Approximate values: calculated results with some random noise added.

For the ε(0/+) − Ev for a Ca substitutional on Al adjacent to a H interstitial (Ca_Al–H_i) in α-Al2O3 (R-3c), the approximate PBE0 value is 0.9 eV.
If you need the conduction band lineup (In0.625Ga0.375As0.875P0.125 measured from InP) for the interface of InP with In0.625Ga0.375As0.875P0.125 grown on InP(110), approximate HSE06 + SOC gives about -0.24 eV.
For the GaAs/Ge(110) interface, the valence band lineup (GaAs measured from Ge) at the approximate HSE06 level of theory is -0.4 eV.
Using approximate r2SCAN, we find that the segregation energy normalised per defect for the Ir Σ11(113) grain boundary with H at interstitial site 1 and Cl substituted at the tight site is -1.46 eV.
Entry for the fluorine interstitial at the interface between In0.5Al0.5P and the In0.5Ga0.5P(001) substrate (1.55×10¹⁴ per cm²): approximate HSE06 E(solute at interface) − E(solute in bulk In0.5Al0.5P) = 0.0 eV.
Within approximate HSE06, the complex binding energy (neutral pair from neutral constituents, energy cost of separating the pair) for O on N's site next to Si on B's site in h-BN (P63/mmc) comes to about 2.93 eV.
For Ga on Sn's site next to N on O's site in rutile SnO2 (P42/mnm), approximate HSE06 gives the complex binding energy ((Ga_Sn–N_O)′ from Ga_Sn′ + N_O^{×}, energy cost of separating the pair) as about -0.05 eV.
We report the approximate r2SCAN+rVV10 with HSE06 band edges valence band lineup (In2Se3-oct measured from BiClTe) for a BiClTe/In2Se3-oct van der Waals heterostructure (remark: this method failed a lab check: barrier for holes) as about -0.72 eV.
If approximate HSE06 is used for V_Zn-mediated Cu_Zn diffusion in ZnSe (F-43m, zinc-blende, q=-2, unpaired electrons: 1), the resulting maximum E_saddle among steps that move the dopant is about 1.3 eV.
If approximate r2SCAN+rVV10 with HSE06 band edges is used for C2/c Ta2O5(110) on I-42d AgGaSe2(101), the resulting valence band lineup (Ta2O5 measured from AgGaSe2) is -2.50 eV.
